Estimated by a model fitted to DFT

- NbP(101) (I4<sub>1</sub>md) on an OsSb<sub>2</sub>(010) (Pnnm) substrate: ML-r²SCAN+rVV10 (remark: this method failed a lab check: work of separation) work of separation 2.87 J/m2
- PtIn<sub>2</sub>(110) (Fm-3m) on a SrSn(111) (Cmcm) substrate: ML-r²SCAN+rVV10 work of separation 1.38 J/m2
- Rh(111) deposited on Mo-terminated Mo<sub>3</sub>Si(110): ML-r²SCAN+rVV10 (remark: this method has passed no lab check, and failed one on pairs that react) work of separation 5.16 J/m2
- BaNbO<sub>3</sub>(100) (Pm-3m) on a TiAl(101) (P4/mmm) substrate: ML-r²SCAN+rVV10 work of separation 2.24 J/m2